Approximate values from a learned model for real and hypothetical materials (not calculations).

[ML-r2SCAN+rVV10] non-crystalline Zr0.37Y0.29Si0.25Ca0.09O1.76 (remark: a learned potential made the glass): density = 4.47 g/cm³
[ML-r2SCAN+rVV10] non-crystalline Ga0.64Zn0.13Mg0.13Sn0.1O1.42 (remark: a learned potential made the glass): density = 5.24 g/cm³
[ML-r2SCAN+rVV10] non-crystalline Si0.41Sb0.22Te0.19As0.18 (remark: a learned potential made the glass): density = 4.57 g/cm³
[ML-DFT-r2SCAN] a-Fe0.41Nb0.33Sc0.18Zr0.08 (remark: a learned potential made the glass): density = 6.80 g/cm³
[ML-r2SCAN+rVV10] non-crystalline Ti0.79Nb0.14Ta0.07Ox (remark: a learned potential made the glass): density = 4.40 g/cm³
[ML-r2SCAN+rVV10] amorphous Ge15Sb10Ag75 (remark: a learned potential made the glass): density = 8.61 g/cm³
[ML-r2SCAN+rVV10] non-crystalline SiGeOx (Si:Ge = 89:11) (remark: a learned potential made the glass): density = 2.38 g/cm³
[ML-r2SCAN+rVV10] amorphous Y56Si24B11Bi9 oxide (remark: a learned potential made the glass): density = 4.80 g/cm³
[ML-r2SCAN+rVV10] non-crystalline S0.73As0.27 (remark: a learned potential made the glass): density = 2.71 g/cm³
[ML-r2SCAN+rVV10] amorphous Zr52Hf30P18 oxide (remark: a learned potential made the glass): density = 5.97 g/cm³
[ML-r2SCAN+rVV10] non-crystalline Ag0.39Si0.36Te0.25 (remark: a learned potential made the glass): density = 6.16 g/cm³
[ML-r2SCAN+rVV10] non-crystalline Hf0.44Si0.29Ti0.16Zr0.11Ox (remark: a learned potential made the glass): density = 5.99 g/cm³
[ML-r2SCAN+rVV10] non-crystalline hafnium scandium oxynitride (Hf0.84Sc0.16O1.303N0.411) (remark: a learned potential made the glass): density = 9.01 g/cm³
[ML-r2SCAN+rVV10] non-crystalline Sb0.53Te0.33P0.07Se0.07 (remark: a learned potential made the glass): density = 5.79 g/cm³
[ML-r2SCAN+rVV10] amorphous Al80La20 oxynitride with 47% N (remark: a learned potential made the glass): density = 4.02 g/cm³
[ML-r2SCAN+rVV10] non-crystalline LaYOx (La:Y = 87:13) (remark: a learned potential made the glass): density = 6.06 g/cm³